R32 Ni₃Se₂(101̄1)/R3̄m KLaTe₂(0001) stack; ML-r2SCAN+rVV10 with HSE06 band edges (remark: this method failed a lab check); electron Schottky barrier 2.12 eV
I4/mmm TiGa₃(001)/P6₃mc AlN(112̄0) stack; ML-r2SCAN+rVV10 with HSE06 band edges (remark: this method failed a lab check); electron Schottky barrier 2.60 eV
Pm3̄m LaB₆(111)/Fd3̄m C(100) stack; ML-r2SCAN+rVV10 with HSE06 band edges (remark: this method failed a lab check); electron Schottky barrier 4.47 eV
R3̄m PtCoO₂(0001)/Pna2₁ ZnCl₂(010) stack; ML-r2SCAN+rVV10 with HSE06 band edges (remark: this method failed a lab check); electron Schottky barrier 1.97 eV